Estimates for ideal, clean interfaces

Q: What does ML-estimated r²SCAN+rVV10 give for B-terminated NbB₂ (0001) (aluminium diboride structure) covered by Sc (0001) (remark: this method has passed no lab check, and failed one on pairs that react)?
A: The W_sep is 6.57 J/m2.

Q: What does ML-estimated r²SCAN+rVV10 give for a Fd3̄m MgCu₂ (111)/Cmcm Gd₃NbO₇ (111) stack (remark: this method failed a lab check: work of separation)?
A: The W_sep is 1.85 J/m2.

Task: estimate the ML-estimated r²SCAN+rVV10 result for Cmcm FeAl6(001) on I4/mmm TiH2(101).
Answer: W_sep 1.83 J/m2

Q: What does ML-estimated r²SCAN+rVV10 give for a Pbcn V₂C (010)/P2₁3 PtAl (110) stack?
A: The W_sep is 3.85 J/m2.

Q: What does ML-estimated r²SCAN+rVV10 give for a R3̄m LaCuO₂ (011̄2)/I4₁/amd YPO₄ (110) stack?
A: The W_sep is 0.76 J/m2.

Q: What does ML-estimated r²SCAN+rVV10 give for a Pbca HfO₂ (011)/P6₃mc GaN (112̄0) stack?
A: The W_sep is 1.7 J/m2.

Q: What does ML-estimated r²SCAN+rVV10 give for GeO₂ (110) (rutile structure) covered by Ba (110) (remark: this method failed a lab check: a work of adhesion's change between two substrates)?
A: The W_sep is 2.08 J/m2.

Q: What does ML-estimated r²SCAN+rVV10 give for a Fd3̄m LaNi₂ (110)/Pm3̄m NdZn (110) stack?
A: The W_sep is 2.54 J/m2.

Task: estimate the ML-estimated r²SCAN+rVV10 result for a Pm3̄n V₃Si (111)/R3̄m NaLuS₂ (0001) stack (remark: this method failed a lab check: work of separation).
Answer: W_sep 1.04 J/m2

Q: What does ML-estimated r²SCAN+rVV10 give for a Pm3̄n Nb₃Sn (100)/Fm3̄m NdSe (100) stack?
A: The W_sep is 1.82 J/m2.

Q: What does ML-estimated r²SCAN+rVV10 give for a Cmcm YSi (111)/Fm3̄m ZrN (100) stack?
A: The W_sep is 1.45 J/m2.

Task: estimate the ML-estimated r²SCAN+rVV10 result for an I4/m Nb₅Se₄ (110)/I4̄2d SiO₂ (001) stack (remark: this method failed a lab check: work of separation).
Answer: W_sep 1.26 J/m2